Properties predicted by machine learning for real and hypothetical materials (not simulated directly):

ML-r2SCAN+rVV10 gives the (110) facet of NiCa$_{2}$N$_{2}$ [I4/mmm] a valence band maximum below the vacuum level of 3.92 eV. ML-HSE06 on a learned potential's paths predicts that Ba vacancy migration in Sn$_{2}$BaO$_{3}$ [Pnn2] (ion charge: 2, path: the easiest) has a diffusion barrier of 1.08 eV. ML-r²SCAN gives Ti$_{4}$La$_{3}$CsSb$_{2}$Te$_{2}$O$_{24}$ [P$\bar{3}$] a B$_{0}$ of 80 GPa. ML-r2SCAN+rVV10 gives CsAuBr2Cl2 [Pc] a hole mass of 3.3 m0. ML-r²SCAN gives Hf3Ta2Co15Pt3 [P3m1] a B$_{0}$ of 209 GPa. ML-r²SCAN gives a pair of In_Rh and Rh_In antisite defects in InRhNiNb [F$\bar{4}$3m] (charge: 0) a site-exchange energy for two neighboring atoms of 1.30 eV. ML-r2SCAN+rVV10 gives MoSi2-type TaNi$_{2}$ (001) grown on hexagonal LiO (0001) (remark: this method failed a lab check) a work of separation of 4.49 J m-2. ML-r2SCAN+rVV10 predicts that monolayer Sb2Te3 on Y(0001) has a work per unit area to rigidly separate the interface of 3.94 J m-2.